{"formula": "Ta2Ga2MoC2", "sg": "P-6m2", "xc": "ML-r2SCAN", "electron-phonon resistivity at 300 K [micro-ohm cm]": 23.2}
{"formula": "Sr3Ag4Au4", "sg": "Immm", "xc": "ML-r2SCAN", "electron-phonon resistivity at 300 K [micro-ohm cm]": 16.7}
{"formula": "Fe3N2", "sg": "I4/mmm", "xc": "ML-PBEsol", "electron-phonon resistivity at 300 K [micro-ohm cm]": 56}
{"formula": "Mn3Au2Ge", "sg": "Cmmm", "xc": "ML-PBEsol", "electron-phonon resistivity at 300 K [micro-ohm cm]": 33.0}
{"formula": "Ba2Sr7Mg12", "sg": "P6mm", "xc": "ML-r2SCAN", "electron-phonon resistivity at 300 K [micro-ohm cm]": 69}
{"formula": "Hf2PtAl3", "sg": "P6_3/mmc", "xc": "ML-r2SCAN", "electron-phonon resistivity at 300 K [micro-ohm cm]": 40.2}
{"formula": "Zr3Cr3Se4", "sg": "C2", "xc": "ML-PBEsol + spin-orbit coupling", "electron-phonon resistivity at 300 K [micro-ohm cm]": 193}
{"formula": "Hf5Si3O", "sg": "P63/mcm", "xc": "ML-r2SCAN", "electron-phonon resistivity at 300 K [micro-ohm cm]": 47}
{"formula": "Na3Pt9B5", "sg": "Cmcm", "xc": "ML-r2SCAN", "electron-phonon resistivity at 300 K [micro-ohm cm]": 25.4}
{"formula": "BaRuCd", "sg": "C2/m", "xc": "ML-r2SCAN", "electron-phonon resistivity at 300 K [micro-ohm cm]": 68}
{"formula": "SnNbO3", "sg": "Ima2", "xc": "ML-r2SCAN", "electron-phonon resistivity at 300 K [micro-ohm cm]": 50}
{"formula": "PrCoSi2", "sg": "Cmcm", "xc": "ML-r2SCAN", "electron-phonon resistivity at 300 K [micro-ohm cm]": 33.7}
{"formula": "Zr4AuC2P", "sg": "P-6m2", "xc": "ML-r2SCAN", "electron-phonon resistivity at 300 K [micro-ohm cm]": 49}
{"formula": "K3Zn16Ni21N8", "sg": "P6_3mc", "xc": "ML-PBEsol", "electron-phonon resistivity at 300 K [micro-ohm cm]": 52}
{"formula": "LaB2C2", "sg": "P4/mbm", "xc": "ML-r2SCAN", "electron-phonon resistivity at 300 K [micro-ohm cm]": 17.1}
{"formula": "LaAuGa", "sg": "P2_13", "xc": "ML-PBEsol + spin-orbit coupling", "electron-phonon resistivity at 300 K [micro-ohm cm]": 174}